Output of a DFT surrogate (not first-principles results)

glassy silicon boron barium oxide (B/(Si+B+Ba) = 0.45, Ba/(Si+B+Ba) = 0.04)
functional: ML-r2SCAN
remark: a learned potential made the glass
static dielectric constant: 4.1

glassy SiMgON (31.7 at.% Si, 8.9 at.% Mg, 33.2 at.% O and 26.1 at.% N)
functional: ML-r2SCAN
remark: a learned potential made the glass
static dielectric constant: 7.5

glassy SiZrAlON (16.6 at.% Si, 14.4 at.% Zr, 5.9 at.% Al, 47.3 at.% O and 15.8 at.% N)
functional: ML-r2SCAN
remark: a learned potential made the glass
static dielectric constant: 12

amorphous Al13Ge13Se74
functional: ML-r2SCAN
remark: a learned potential made the glass
static dielectric constant: 8